Machine-learning estimates, not calculations

[estimated r2SCAN+rVV10] Al₃Sc (111) on a HfSi₂ (101) substrate (remark: this method has passed no lab check, and failed one on pairs that react): interfacial cleavage energy = 2.29 J/m²